Estimates from a network trained on simulations.

Calculations on Ba4Be4Si19 (I-43m) with ML-r2SCAN meta-GGA yield a bulk modulus of 79 GPa.